# Predictions of a model fitted to DFT for known or invented materials (not calculations)

compound	space group	case	functional	remark	result
KLu(NH2)4	C2/c	-	ML-r2SCAN shifted to the HSE06 gap	-	predicted onset above band gap 0.166 eV
MgBeP3N3O5	R3c	at 300 K	ML-DFT-r2SCAN	-	lattice thermal conductivity 13.6 W/(m K)
CaAs2	C2/c	-	ML-DFT-r2SCAN	-	predicted band gap with spin-orbit coupling 0.22 eV
Sr5MnGa3SbP6O29	R3	-	ML-r2SCAN+U	-	elastic constant (C12) 55 GPa
Sc3Ta2Mn3Au4	Cm	-	ML-DFT-r2SCAN	-	lowest plasmon 13.4 eV
Fm-3m LiBr (110)/Pnma GdAlO3 (110) interface	-	-	ML-r2SCAN+rVV10 with HSE06 band edges	4f levels left out	conduction offset (film less substrate) 0.12 eV
R3m GeTe (11-20)/Ia-3 In2O3 (110) junction	-	-	ML-r2SCAN+rVV10	-	interface dipole 0.71 eV
Rb2MgZnF6	P-31m	-	ML-DFT-r2SCAN	-	distance to the next valence band 0.002 eV
I4/m Hf5Te4 (110)/R3m InGaZnO4 (11-20) junction	-	-	ML-r2SCAN+rVV10	-	shortest distance across 1.92 Å
BaYCuS3	R3c	-	ML-DFT-r2SCAN	-	hole Frohlich coupling 1.92
KLa2AlTa2O10	C2/c	-	ML-DFT-r2SCAN	-	distance to the next conduction band 0.11 eV
FeWO3F2	Pcca	T = 300 K	ML-r2SCAN+U	-	lattice thermal conductivity in 100 nm grains 2.21 W/(m K)